Ba₃LaO₁₂V₃ (space group Cm, #8)
functional: ML-r2SCAN+rVV10
enthalpy of formation: -3.20 eV atom⁻¹